# Learned estimates of DFT results

ML-r²SCAN with HSE06 band edges run on C13H16Ru (space group P-1), P on C's site (remark: further charges may be stable) finished: trap level Et − Ev (+/0) = 1.2 eV
ML-r²SCAN+rVV10 with HSE06 band edges run on CdCu2GeTe2Se2 (space group #5), La_Cd (remark: further charges may be stable) finished: trap level Et − Ev (+/0) = 0.8 eV
ML-HSE06 hybrid DFT run on AlGaCu2Se4 (space group #121), Ti_Al (remark: further charges may be stable) finished: trap level Et − Ev (+/0) = 0.3 eV
ML-r²SCAN with HSE06 band edges run on Hg2MgTe3 (space group #9), Te_Mg (remark: further charges may be stable) finished: trap level Et − Ev (+/0) = 0.4 eV
ML-r²SCAN with HSE06 band edges run on Mg2Si2AsP3 (space group #5), O_P (remark: further charges may be stable) finished: trap level Et − Ev (+/0) = 1.1 eV
ML-r²SCAN with HSE06 band edges run on BaMoON2 (space group P1), interstitial Li (remark: further charges may be stable) finished: trap level Et − Ev (+/0) = 1.6 eV
ML-r²SCAN with HSE06 band edges run on silicon nitride (space group #159), S_N (remark: further charges may be stable) finished: trap level Et − Ev (+/0) = 4.2 eV
ML-r²SCAN with HSE06 band edges run on Na3Co2ClF6 (space group R-3c), interstitial H (remark: further charges may be stable) finished: trap level Et − Ev (+/0) = 2.3 eV
ML-HSE06 hybrid DFT run on ZnMg2S3 (space group #9), N_S (remark: further charges may be stable) finished: trap level Et − Ev (+/0) = 0.5 eV
ML-HSE06 hybrid DFT run on Ag2ZrSe2O6F2 (space group #64), Cr_Zr (remark: further charges may be stable) finished: trap level Et − Ev (+/0) = 0.0 eV
ML-HSE06 hybrid DFT run on tungsten dichloride dioxide (space group #26), F_O (remark: further charges may be stable) finished: trap level Et − Ev (+/0) = 2.4 eV
ML-r²SCAN with HSE06 band edges run on ZnIn2S4 (space group I-4), interstitial S (remark: further charges may be stable) finished: trap level Et − Ev (+/0) = 0.8 eV
ML-r²SCAN+rVV10 with HSE06 band edges run on BaCuScTe2Se (space group Cmcm), Mg on Cu's site (remark: further charges may be stable) finished: trap level Et − Ev (+/0) = 1.0 eV
ML-HSE06 hybrid DFT run on indium tellurate (space group #150), H_i (remark: further charges may be stable) finished: trap level Et − Ev (+/0) = 3.1 eV
ML-DD-RSH-CAM run on copper cadmium tin sulfide (space group #121), In_Cd (remark: further charges may be stable) finished: trap level Et − Ev (+/0) = 1.6 eV
ML-r²SCAN+rVV10 with HSE06 band edges run on C18H14CuN8 (space group #2), V_N (remark: further charges may be stable) finished: trap level Et − Ev (+/0) = 0.8 eV
ML-DD-RSH-CAM run on PtP2O6 (space group #53), Cl_O (remark: further charges may be stable) finished: trap level Et − Ev (+/0) = 3.8 eV
ML-HSE06 hybrid DFT run on Ga3AlO6 (space group R-3), Si on Al's site (remark: further charges may be stable) finished: trap level Et − Ev (+/0) = 5.3 eV
ML-HSE06 hybrid DFT run on calcium selenide (space group #225), Mn_Ca (remark: further charges may be stable) finished: trap level Et − Ev (+/0) = 0.0 eV
ML-HSE06 hybrid DFT run on orthorhombic inverse perovskite Ca3GeO (space group #62), V_Ge (remark: further charges may be stable) finished: trap level Et − Ev (+/0) = 0.6 eV
ML-r²SCAN with HSE06 band edges run on VTaCu6S8 (space group #115), Cu_i (remark: further charges may be stable) finished: trap level Et − Ev (+/0) = 1.5 eV
ML-r²SCAN with HSE06 band edges run on BaZn2B2O6 (space group #2), B_i (remark: further charges may be stable) finished: trap level Et − Ev (+/0) = 4.0 eV
ML-HSE06 hybrid DFT run on calcium metagermanate (space group #161), Pr_Ca (remark: further charges may be stable; 4f levels left out) finished: trap level Et − Ev (+/0) = 3.9 eV
ML-HSE06 hybrid DFT run on calcium pyroantimonate (space group #74), Ce_Ca (remark: further charges may be stable) finished: trap level Et − Ev (+/0) = 3.8 eV